{"formula": "AgAu₂Al₃O₆", "sg": "No. 12", "xc": "ML-r2SCAN", "shear modulus μ [GPa]": 73}
{"formula": "LiLuS₂", "sg": "No. 166", "case": "S antisite on the Li site, growth conditions most conducive to defect formation", "xc": "ML-r2SCAN+rVV10 with HSE06 band edges", "remark": "further charges may be stable", "energy of defect formation with the Fermi level at the gap centre [eV]": 1.60}